Estimates for ideal, clean interfaces

InI(010)/ZrSe2(0001) stack / ML-estimated r2SCAN+rVV10 / work of interfacial separation 0.35 J/m²
Os(0001) on Sr2TiO4(001) (K2NiF4 structure) / ML-estimated r2SCAN+rVV10 (remark: this method failed a lab check: a work of adhesion's change between two substrates) / work of separation (WoS) 0.84 J/m²
HfN(100)/Y6WO12(10-11) stack / ML-estimated r2SCAN+rVV10 (remark: this method failed a lab check: work of separation) / work of interfacial separation 1.91 J/m²
Ti3SiC2(10-12)/Ti(10-10) stack / ML-estimated r2SCAN+rVV10 / work of interfacial separation 4.49 J/m²
ThNi2(10-10)/ZrC(100) stack / ML-estimated r2SCAN+rVV10 / work of interfacial separation 3.08 J/m²
TiO2(110) [P42/mnm]/AlO2H(100) stack / ML-estimated r2SCAN+rVV10 / work of interfacial separation 0.36 J/m²
Pd(001)/Mo-terminated Mo3Si(001) interface / ML-estimated r2SCAN+rVV10 (remark: this method has passed no lab check, and failed one on pairs that react) / work of separation (WoS) 4.42 J/m²
NbSb2(10-1)/WS2(0001) stack / ML-estimated r2SCAN+rVV10 (remark: this method failed a lab check: work of separation) / work of interfacial separation 0.29 J/m²